Estimates, from a fitted model

Columns: ML-estimated band gap [eV]; ML-estimated average atomic volume [Å³]; ML-estimated energy of formation [eV/at.]; ML-estimated elastic modulus [gigapascals]
SbOBr: 2.99 22.5 -1.1 36.8
Ni0.08Mn0.92O: 3.62 10.96 -1.9 146
KZr₀.₇₅Sn₀.₂₅F₆: 7.01 15.88 -3.4 32.0
Zr₀.₀₃Be₀.₉₇Cl₂: 4.75 22.4 -1.7 21.3
CsB(GeSe₃)₂: 2.31 27.8 -0.56 29.3
K₂VI₃O₁₁: 2.63 16.27 -1.1 38.8
MgAg₂SnS₄: 2.17 23.5 -0.65 43.2
KZn4As3: 0.93 22.0 -0.37 48.4
monoclinic CsYGeS₃.₉₂Se₀.₀₈ (P2₁/c, monoclinic): 3.07 27.4 -1.5 36.2
SnBi₄TeS₃O₁₁: 2.57 16.56 -1.3 63
NaSn₃As₃: 0.89 26.7 -0.24 42.7
CePrSe3: 1.14 26.8 -2.2 78
Cs₂In₂F₆: 4.59 20.1 -2.7 41.3
In₁.₇₉Ga₀.₂₁HgSe₄: 1.45 27.7 -0.55 43.2
Rb0.94Tl0.06Nb3W2O12: 2.16 13.81 -2.6 154
I₀.₈F₀.₂Cl: 2.10 32.6 -0.37 13.2
Cs₆C₃SI₁₆: 2.01 42.7 -0.74 11.1
Cd₀.₇₈In₀.₂₂S: 2.40 25.1 -0.75 47.3
Na₂PrCl₃: 1.71 25.0 -2.0 36.7
KHoCu₆O₈: 1.28 12.56 -1.4 105
GeSCl: 3.14 25.8 -0.69 23.1
NaFe₆B₃O₁₄: 2.16 10.24 -2.1 159
Rb₂ZnGe₃S₈: 3.23 25.9 -0.9 33.4
Zn₀.₈₇Pd₀.₁₃O: 2.58 11.68 -1.6 118